Machine-learning estimates for known or invented materials.

crystal & theory & remark & work of separation with slabs frozen at the interface geometry [J/m²] \\
\hline
Ru$_3$Mo on ZrO$_2$ & ML-r2SCAN & a learned potential made the glass & 2.34 \\
largely disordered AgCr on amorphous HfO2 with 2 O/nm² between them & ML-r2SCAN & a learned potential made the glass & 2.18 \\